Calculated results with some random noise added

formula	space group	system	functional	result
InGaZnO4 (IGZO)	P2/m, No. 10	Li substitutional on Zn adjacent to a Sn substitutional on Ga (LiZn–SnGa), ordered alloy	approximate DFT-HSE06	binding energy E_b (positive if bound) for neutral pair from neutral constituents 2.66 eV
hexagonal gallium nitride	-	Ge substitutional on Ga adjacent to an In substitutional on Ga (GeGa–InGa)	approximate DFT-HSE06	binding energy E_b (positive if bound) for neutral pair from neutral constituents 0.17 eV
zinc-blende ZnSe	-	P interstitial migration, 1- charge state	approximate DFT-HSE06	migration barrier for 3D percolation 0.93 eV
cubic diamond (carbon)	-	substitutional As impurity adjacent to a substitutional N impurity (AsC–NC)	approximate DFT-HSE06	binding energy E_b (positive if bound) for Fermi level in the middle of the gap -0.47 eV